Estimated by a model fitted to DFT

{"formula": "Mo2N (100) on HfRu (110)", "xc": "estimated r2SCAN+rVV10", "work of separation [J/m^2]": 3.8}